Properties predicted by machine learning for real and hypothetical materials.

When Co2(InO4)Cl (space group P21/m) is calculated with ML-r2SCAN+U, the lattice vibrational free energy at 298 K is 40 meV/atom.

When cubic AuErSr (space group F-43m) is calculated with ML-DFT (r2SCAN), the lattice vibrational free energy at 298 K is -77 meV/atom.

When monoclinic HgSb3Zr5 (space group P2/m) is calculated with ML-DFT (r2SCAN), the lattice vibrational free energy at 298 K is -35 meV/atom.

When monoclinic Al3BaNa2Se11Sm3 (space group Cc) is calculated with ML-DFT (r2SCAN), the lattice vibrational free energy at 298 K is -36 meV/atom.

We ran ML-DFT (r2SCAN) on orthorhombic BeC4O8Tl2 (space group Pnma) and found that its lattice vibrational free energy at 298 K is 70 meV/atom.

We ran ML-DFT (r2SCAN) on Fe14B6Pd7Rh2 (space group Cm) and found that its lattice vibrational free energy at 298 K is 6 meV/atom.

When monoclinic BaC4N4O3S3 (space group P21) is calculated with ML-DFT (r2SCAN), the lattice vibrational free energy at 298 K is 70 meV/atom.

We ran ML-DFT (r2SCAN) on orthorhombic BiCdClO2 (space group Pnma) and found that its lattice vibrational free energy at 298 K is -8 meV/atom.

We ran ML-DFT (r2SCAN) on monoclinic HNa2O4P (space group P21/c) and found that its lattice vibrational free energy at 298 K is 79 meV/atom.

We ran ML-DFT (r2SCAN) on rhombohedral Ba2FeO6V (space group R3) and found that its lattice vibrational free energy at 298 K is 25 meV/atom.

When orthorhombic BaGeS2 (space group Aea2) is calculated with ML-DFT (r2SCAN), the lattice vibrational free energy at 298 K is -32 meV/atom.

When SmTeI (space group R-3m) is calculated with ML-r2SCAN+rVV10, the lattice vibrational free energy at 298 K is -71 meV/atom.